Machine-learning estimates, not calculations

Task: estimate the ML-estimated HSE06 result for one N atom in an interstitial position next to a vacancy on the O sublattice in monoclinic ZrO2 (remark: shallow levels aren't counted).
Answer: 0/-1 thermodynamic level (from VBM) 4.25 eV

Q: What does estimated HSE06 give for a complex of a Pt_C substitution and the C vacancy in 4H-SiC (remark: shallow levels aren't counted)?
A: The +3/+2 thermodynamic level (from VBM) is 0.36 eV.

Q: What does ML-predicted HSE06 give for the nearest-neighbour pair of Cu at an interstitial site and the Cr_i defect in polar orthorhombic HfO2 (remark: shallow levels aren't counted)?
A: The transition level above valence band (0/-1) is 4.88 eV.

Q: What does ML-estimated HSE06 give for the nearest-neighbour configuration of the Cu interstitial and the Al-on-Hf substitution in HfZrO4 (Pc) (an ordered alloy)?
A: The binding energy evaluated at the conduction band's bottom is 0.37 eV.